Values estimated by a neural network for possibly hypothetical materials (not calculations).

| crystal | space group | case | theory | remark | result |
|---|---|---|---|---|---|
| HgGe2Ti2O7 | P-1 | - | ML-hybrid DFT (HSE06) | without LO-TO splitting | ω_max(Γ) 929 cm^-1 |
| Ra4Ca2CdMo2O13 | C2/c | - | ML-DFT (r2SCAN) | - | shear modulus 56 GPa |
| cubic CaSe(100) covered by tetragonal Bi2O2Te(112) | - | - | ML-r²SCAN+rVV10 with HSE06 band edges | - | valence-band offset (Bi2O2Te minus CaSe) 0.60 eV |
| PuBi2 | Cmcm | - | ML-r²SCAN+rVV10 | - | heat of formation -0.58 eV per atom |
| Sc4Mg3Ag2 | C2/m | - | ML-DFT (r2SCAN) | - | shear modulus 26.6 GPa |
| YTm7Ga8O24 | I4/mcm | - | ML-DFT (r2SCAN) | 4f levels left out | estimated band gap 4.44 eV |
| CuAsSr | P21/c | at 300 K | ML-DFT (r2SCAN) | - | isotopically pure lattice thermal conductivity 2.97 W m⁻¹ K⁻¹ |
| Mn4SiC3 | R-3m | - | ML-hybrid DFT (HSE06) | - | estimated band gap 0.00 eV |
| film of Mg(0001) on SrSnO3(001) | - | - | ML-r²SCAN+rVV10 | this method failed a lab check | separation work 2.50 J m-2 |
| Pb2CeTiO6 | R3m | - | ML-hybrid DFT (HSE06) | without LO-TO splitting | ω_max(Γ) 740 cm^-1 |
| TiIr3/GaN(0001) stack | - | - | ML-DFT (r2SCAN) | - | interface energy 1.54 J m-2 |
| Si0.09375Ge0.90625/In0.375Ga0.625As0.25P0.75 on GaAs(110) | - | - | ML-HSE06 with spin–orbit coupling | this method failed a lab check | conduction-band offset (In0.375Ga0.625As0.25P0.75 minus Si0.09375Ge0.90625) 0.15 eV |
| HfHg3 | Pm-3m | (111) surface plane | ML-DFT (r2SCAN) | - | work function φ 4.19 eV |
| AlVO4 | C2221 | - | ML-DFT (r2SCAN) | - | high-frequency dielectric constant ε∞ (r2SCAN) 2.55 |
| amorphous SiO2/HfO2 with a mixed-oxide dipole layer (50% Lu, 50% Sc) | - | - | ML-DFT (r2SCAN) | a learned potential made the glass; this method failed a lab check; the HfO2 is largely crystalline | shift in threshold voltage -0.188 V |
| Lu2Mg3O6 | C2/c | point defect V_{O}, in the growth that favours it most | ML-r²SCAN with HSE06 band edges | further charges may be stable | defect formation energy at mid-gap -0.04 eV |